Rough figures, taken from calculations and perturbed at random

crystal, symmetry, system, method, remark, binding energy for Mg_Hf′′ + N_O•• → (Mg_Hf–N_O)× (energy released on pairing) [eV]
HfO2, Pca21, Mg on Hf's site next to N on O's site, approximate HSE, the host may rearrange around Mg_Hf–N_O(0), 1.7